Estimated by a model fitted to DFT

At the ML-HSE06 level, substitutional B on the Hf sublattice next to substitutional Sr on the Hf sublattice in monoclinic HfO2 (P21/c) shows a complex binding energy for total charge -1 of 2.15 eV.